Values estimated by a neural network for known or invented materials

* cubic Be4IrO7 [F-43m, #216]: ML-r²SCAN (remark: without LO-TO splitting) highest zone-center phonon 936 cm⁻¹
* glassy 58.7In2O3–41.3WO3 (mol%): ML-r²SCAN (remark: a learned potential made the glass) static dielectric constant 16.3
* Sr2YSnN3 [Pnma], Li on Sr's site: ML-r2SCAN with HSE06 band edges (remark: further charges may be stable) transition level above valence band (0/-1) 0.16 eV
* amorphous Si55Ca45 oxide: ML-r2SCAN with HSE06's shift (remark: a learned potential made the glass; this method failed a lab check) predicted Tauc gap 6.39 eV
* SrW5Si3 [Pmma], (111) surface: ML-r²SCAN work function 3.74 eV
* Ru(0001)/MoB(112) interface: ML-r2SCAN+rVV10 (remark: this method failed a lab check) work of separation 4.97 J/m²
* orthorhombic VC10P2H8F3 [I222, #23]: ML-HSE predicted band gap 2.78 eV
* tetragonal LaY2In3 [P4/mmm, #123]: ML-r²SCAN shear modulus 23.4 GPa
* monoclinic Ba2P6O17 [P21, #4], (100)-oriented surface: ML-r²SCAN ionization energy 7.56 eV
* Na2Ag6BiBr11 [Imm2]: ML-r2SCAN+rVV10 electron effective mass 0.71 electron masses
* glassy C53H41B6 (2.234 g/cc): ML-r2SCAN+rVV10 (remark: a learned potential made the glass) formation energy 0.25 eV/atom
* glassy Si40P60: ML-r²SCAN (remark: a learned potential made the glass) static dielectric constant 11.0
* In0.5Al0.1875Ga0.3125As/Zn0.5Cd0.5S interface, coherently strained to (001)-oriented GaP0.375Sb0.625: ML-HSE06 + spin-orbit coupling (remark: this method failed a lab check) hole barrier from the first layer into the second 1.18 eV
* trigonal Ca2Th3S6 [P3m1, #156]: ML-r²SCAN plasma frequency 2.19 eV
* orthorhombic Ge [Cmce, #64], dilute boron on a lattice site: ML-r2SCAN+rVV10 heat of solution from its element 0.94 eV
* orthorhombic Rb7Au5H2 [Immm, #71]: ML-r²SCAN electronic permittivity 4.26
* Hf2Ca2N [P-3m1], (0001) surface: ML-r²SCAN surface energy 0.51 J/m²
* (Cs,Lu)Ox-inserted amorphous SiO2/HfO2 (inserted cations: 75% Cs, 25% Lu): ML-r²SCAN (remark: a learned potential made the glass; this method failed a lab check; the HfO2 is largely crystalline) threshold shift -1.739 V
* InAl15C8S8 [C2], at 300 K: ML-r²SCAN isotopically pure lattice thermal conductivity 35 W/(m K)
* Bi in Cu at 400 K: ML-r²SCAN free energy of segregation to grain boundaries -1.05 eV
* hexagonal BaMn2Ru4O11 [P63mc, #186]: ML-r²SCAN shear modulus 66 GPa
* Pd [Fm-3m], dilute Co solute: ML-r²SCAN heat of solution from its element -0.13 eV
* tetragonal Ta8Pd [I4/mmm, #139], (110)-oriented surface: ML-r²SCAN work function 4.66 eV
* K2HgO2(001)/CaTiO3(001) interface: ML-r2SCAN+rVV10 (remark: this method failed a lab check) work of separation 0.39 J/m²